Please note that all values here are machine-learned estimates of the indicated method's results, not actual calculations or measurements. Some random noise has been added.

According to estimated HSE06 hybrid DFT, the binding energy (positive if they attract) (between neutral defects) for the B_i-Zr_Ga associate in InGaZnO4 (IGZO) (P2/m, ordered alloy structure) equals 0.1 eV.
The work of adhesion (energy per area to part the interface into relaxed surfaces, leaving the impurity where the energy is lower) that estimated r²SCAN+rVV10 assigns to an interface holding 0.44 ML of Zr between Mo(110) and Mo2N(001) (remark: this method has passed no lab check, and failed one on pairs that react) is 2.9 J/m2.
In this work, the segregation energy (final minus initial energy as the dopant leaves the semiconductor interior for the best interface site) for interstitial Mn in the interfacial region of PtSi/SiGe(110) (remark: an idealized interface) at the estimated r2SCAN meta-GGA level is -1.7 eV.
Estimated HSE06 hybrid DFT | an interstitial Mn atom trapped by a vacancy whose nearest neighbours include one Ge in diamond cubic Si (Fd-3m) | capture energy (drop in energy on adding one neutral interstitial to the neutral cluster) | about 4.06 eV
As for interstitial Al at the IrSi/Si(110) interface (remark: an idealized interface), the bulk-to-interface transfer energy (dopant energy at the best interface site minus that in the semiconductor) with estimated r2SCAN meta-GGA comes out at -2.35 eV.
According to estimated r²SCAN+rVV10, the work of adhesion (energy per area to part the interface into relaxed surfaces, leaving the impurity where the energy is lower) for the interface between Al3Sc(111) and IrO2(110) containing N at an areal density of 6.7 nm^-2 (remark: this method has passed no lab check, and failed one on pairs that react) equals about 4.2 J/m2.
At the estimated HSE06 hybrid DFT level, the binding energy of the complex (neutral defects, > 0 is attractive) for substitutional vanadium paired with Pt in an interstitial position in diamond-cubic Ge (Fd-3m) is 0.95 eV.
Method: estimated HSE06 hybrid DFT; property: binding energy for neutral defects (energy cost of separating the pair); structure: the silver-hydrogen pair (Ag_i–H_O) in zircon-type ZrSiO4; value: 2.6 eV.
Note on Mn at an interstitial site where Mo meets SiGe(100) (remark: an idealized interface): dopant segregation energy (best interface site relative to the semiconductor interior, negative if the interface is preferred) with estimated r2SCAN meta-GGA is -2.2 eV.
If estimated r2SCAN meta-GGA is used for Sc2O3(110) coated with Sb(0001), with 5.9e14 Al atoms per square centimetre at the boundary (remark: not checked against measurements), the resulting work of separation after relaxation is about 0.9 J/m2.
The short answer is that the estimated r2SCAN meta-GGA work of separation after relaxation for the Bi(0001)/V-terminated VB2(0001) stack with O at a dose of 1.1e15 cm^-2 between the layers (remark: not checked against measurements) is 0.08 J/m2.
The table lists the estimated HSE06 hybrid DFT binding energy for neutral pair from neutral constituents (> 0 is attractive) for interstitial B next to interstitial Na in zinc-blende SiGe (F-43m, an ordered alloy) as 1.4 eV.
For a vacant site bordered by one Sn and one N in substitutional positions in diamond-cubic Ge (Fd-3m), we find the estimated HSE06 hybrid DFT overall cluster binding energy (all species neutral, positive when more stable than the fully separated parts) to be 3.0 eV.
If you need the binding energy (positive if they attract) (between neutral defects) for Sc at the Ti position paired with a Pt interstitial defect in anatase TiO2 (I41/amd), estimated HSE06 hybrid DFT gives about 3.5 eV.
Evaluating the binding energy of the complex (positive means attraction) for neutral pair from neutral constituents for the As–Nb complex (As_O–Nb_Hf) in monoclinic hafnium dioxide with estimated HSE06 hybrid DFT gives 3.28 eV.
For a layer of Pd(001) on a substrate of baddeleyite-type HfO2(111) with 10.3 atoms/nm² of H sandwiched between them (remark: not checked against measurements), we find the estimated r2SCAN meta-GGA film-substrate work of separation (including relaxation, with the impurity remaining on the surface where it is more stable) to be 0.41 J/m2.
For baddeleyite-type HfO2(001) covered first with a sheet density of 1.0e15 F atoms per cm² and then with Ag(111) (remark: this method failed a lab check: a work of adhesion's change between two substrates), estimated r²SCAN+rVV10 gives the relaxed work of separation (impurity left on the energetically preferred surface) as 1.57 J/m2.
With estimated HSE06 hybrid DFT, the interstitial detachment energy (cost of moving the added interstitial far from the cluster, all species neutral) for the defect in Ge made by adding a single Zn interstitial to a dopant-vacancy complex of composition Mg3V is about 2.7 eV.
